Formula & Theory & Remark & Estimated E$_{g}$ (Tauc) [eV] \\
\hline
non-crystalline Al–Hf–Si–O–N (25.4 at.% Al, 11 at.% Hf, 5.9 at.% Si, 28.8 at.% O and 28.8 at.% N) & ML-r²SCAN with HSE06's shift & a learned potential made the glass; this method failed a lab check & 4.06 \\
amorphous Al61Ti24Si15 oxide & ML-r²SCAN with HSE06's shift & a learned potential made the glass; this method failed a lab check & 4.40 \\
non-crystalline Nb–O–N (29.1 at.% Nb, 67.4 at.% O and 3.5 at.% N) & ML-r²SCAN with HSE06's shift & a learned potential made the glass; this method failed a lab check & 3.87 \\
non-crystalline GeSbTe (atomic ratio Ge:Sb:Te = 40:36:24) & ML-r²SCAN with HSE06's shift & a learned potential made the glass; this method failed a lab check & 0.27 \\